Estimated by a model fitted to DFT

According to ML-estimated DFT-HSE06, vanadium in an interstitial position complexed with the carbon vacancy in 4H-carborundum has a binding energy of the complex ((V_C-vanadiumᵢ)⁻¹ from V_C⁻¹ + vanadiumᵢ⁰, energy released on pairing) of 4.09 eV.

At the estimated HSE06 level, a Nb_Al substitution next to a Ti atom occupying an Al site in alpha-Al2O3 shows a charge-conserving binding energy for Nb_Al(+1) + Ti_Al(0) → Nb_Al–Ti_Al(+1) of 0.42 eV.

According to ML-predicted HSE06, a nearest-neighbor pair of interstitial iron and boron replacing a gallium atom in zinc-blende GaAs has a binding energy (positive if they attract) (B_Ga(0) + Fe_i(0) → B_Ga–Fe_i(0)) of 0.12 eV.

At the surrogate HSE06 level, a complex of an interstitial Li atom and Se occupying one O site at nearest-neighbour separation in monoclinic HfO2 shows a E_B (neutral) of 0.29 eV.